At the ML-r²SCAN with HSE06 band edges level, a substitutional As impurity at the Bi site (As(Bi)) in hexagonal BiNd3NiSe7 (space group P63) (growth conditions most conducive to defect formation) (remark: further charges may be stable) shows a formation energy with the Fermi level at midgap of 0.20 eV.

According to ML-HSE06, the (110) surface of Rb2Ag(CO3)2 (space group C2/m) (from the bulk band edges) has an ionization potential of 5.53 eV.

According to ML-r²SCAN+rVV10 with HSE06 band edges, substitutional N (N(Se)) in trigonal selenium (Se) (space group P3121) (remark: further charges may be stable) has a (0/-1) level relative to the valence band maximum of 0.61 eV.

At the ML-r²SCAN+rVV10 with HSE06 band edges level, a Tl(0001)/HfO2(−111) (baddeleyite structure) stack shows an electron barrier height of 1.45 eV.